| formula | space group | case | theory | remark | result |
|---|---|---|---|---|---|
| HfZrNbSnB5 | P-6m2 | (0001) surface | ML-r2SCAN | - | work function 5.0 eV |
| KGdGeS4 | P21 | - | ML-r²SCAN+rVV10 | without LO-TO splitting | highest phonon wavenumber at q = 0 (without LO–TO splitting) 428 cm^-1 |